Surrogate-model predictions

1. film of VP (10-10) on Mo₃Al₂C (100): ML-estimated r2SCAN+rVV10 work of separation 3.4 J/m²
2. film of Nb₅B₆ (010) on Fe₂B (001): ML-estimated r2SCAN+rVV10 work of separation 4.6 J/m²
3. film of Pb₂ZrTiO₆ (110) [perovskite (100)] on AgLaOS (102): ML-estimated r2SCAN+rVV10 work of separation 1.5 J/m²
4. film of Bi₃Se₄ (0001) on Ru₇B₃ (0001): ML-estimated r2SCAN+rVV10 work of separation 2.8 J/m²
5. film of LaCuO₃ (01-12) on CuAu₃ (100): ML-estimated r2SCAN+rVV10 work of separation 2.7 J/m²
6. Pm-3m YPd3(111) on Fd-3m MgCu2(110): ML-estimated r2SCAN+rVV10 work of separation 2.8 J/m²
7. film of Ta₄AlC₃ (0001) on Hf₂S (10-10): ML-estimated r2SCAN+rVV10 work of separation 3.3 J/m²
8. CuPd(110) on BaSO4(100) (baryte structure): ML-estimated r2SCAN+rVV10 (remark: this method failed a lab check: a work of adhesion's change between two substrates) work of separation 0.6 J/m²
9. film of Y₂C (10-14) on Ta (110): ML-estimated r2SCAN+rVV10 work of separation 2.7 J/m²
10. Pm-3m TbHg(111) on P63/mmc BN(0001): ML-estimated r2SCAN+rVV10 (remark: this method failed a lab check: work of separation) work of separation 0.6 J/m²
11. film of YbIn (111) on Cs₂GeF₆ (111): ML-estimated r2SCAN+rVV10 (remark: this method failed a lab check: work of separation) work of separation 0.5 J/m²
12. film of CaMg₂Bi₂ (0001) on SiS₂ (010): ML-estimated r2SCAN+rVV10 work of separation 0.3 J/m²